Neural-network predictions for possibly hypothetical materials (not simulated directly):

Cr₂H₃C₂O in P1̄, No. 2
functional: ML-r2SCAN+rVV10
average lattice thermal conductivity κ_L at 300 K without isotope scattering (Boltzmann transport equation, r2SCAN): 12 W/(m·K)

interface of BaTiO₃ with PbHfO₃, strained to KTaO₃ (001)
functional: an ML model of a dielectric-dependent hybrid with spin–orbit coupling
remark: this method failed a lab check
hole barrier from BaTiO₃ into PbHfO₃: -0.5 eV

Tl3Nb on amorphous HfO2
functional: ML-r²SCAN
remark: a learned potential made the glass; this method failed a lab check
Φ_m,eff: 3.9 eV

crystalline Ru₃Rh/amorphous HfSiO₄ gate stack
functional: ML-r²SCAN
remark: a learned potential made the glass
unrelaxed work of adhesion: 0.9 J/m^2

Ba₂Mn₂VF₁₁ in Pc, No. 7
functional: ML-HSE06
estimated band gap: 3.3 eV

Li2HfWO6 in Pc, neutral Hf vacancy, Hf-rich
functional: ML-r²SCAN
formation energy E_f: 14.9 eV

Sc₆BiP₄ in Cmcm, No. 63, (010) surface
functional: an ML model of the study of adsorption in HSE06 (starting from r2SCAN's structures)
E_ads of HCOO (HSE06): -3.4 eV

Nb₄SnGeB₂ in P6̄m2, No. 187
functional: ML-r²SCAN
shear modulus μ: 94 GPa

InAs(001)–RhPb interface
functional: ML-r²SCAN
interface energy: 0.5 J/m^2

BaAl₂GeS₆ in P1, No. 1
functional: ML-r²SCAN
average lattice thermal conductivity κ_L at 300 K without isotope scattering (Boltzmann transport equation, r2SCAN): 1.0 W/(m·K)

InGaAs₂–amorphous Al₀.₈B₀.₂O₁.₅ interface
functional: ML-r2SCAN with hybrid band edges
remark: a learned potential made the glass; this method failed a lab check
conduction band offset (Al₀.₈B₀.₂O₁.₅ relative to InGaAs₂): 3.5 eV

YCu₆Al₄ in I4̄, No. 82
functional: ML-r²SCAN
Drude plasma frequency: 3.5 eV

a-Al₀.₆₇Si₀.₂₃La₀.₁O₁.₃₈₄N₀.₁₅₄
functional: ML-HSE06
remark: a learned potential made the glass
estimated gap with tail states: 4.7 eV

Sr₄MgIn₂ in R3̄m, No. 166
functional: ML-r²SCAN
bulk elastic modulus: 22 GPa

Ga4Hg3Te2Se6 in P212121
functional: ML-r²SCAN
shear modulus μ: 17 GPa

Ca₄Ta₂O₉ in Pbca, No. 61
functional: ML-r²SCAN
effective mass of electrons: 1.7 mₑ

Ca3V2O8 in C2/m
functional: ML-HSE06
estimated band gap: 5.0 eV

a-W₆₄Mo₃₃N₃
functional: ML-r²SCAN
remark: a learned potential made the glass; the modulus is about 15% above a fully relaxed glass's
Young's modulus: 213 GPa

ScPd₂Cu₂Ag in Imm2, No. 44, (211) surface
functional: ML-r²SCAN
E_surf: 1.5 J/m^2

CuAl2 on Ge(001)
functional: ML-r2SCAN with HSE06 band edges
remark: this method failed a lab check
n-type Schottky barrier: 0.6 eV

crystalline Al3V on amorphous HfO2
functional: ML-r²SCAN
remark: a learned potential made the glass; this method failed a lab check
Φ_m,eff: 3.6 eV

CdNi₄O₅ in I4̄m2, No. 119
functional: an ML model of an optimally tuned hybrid with spin-orbit coupling
estimated band gap: 2.3 eV

GeCF₈ in P2₁/c, No. 14
functional: ML-r2SCAN+rVV10
formation energy: -2.3 eV atom⁻¹

Ca8TeSeS6 in Cm
functional: ML-r2SCAN+rVV10
bulk elastic modulus: 57 GPa